Surrogate-model predictions

We ran estimated r2SCAN+rVV10 on the PtSb(10-11) [P6_3/mmc]/Nb(110) [Im-3m] interface and found that its work of separation is 3.34 J/m².
When the K(110) [Im-3m]/Nb3Te4(10-10) [P6_3/m] interface is calculated with estimated r2SCAN+rVV10, the work of separation is 0.79 J/m².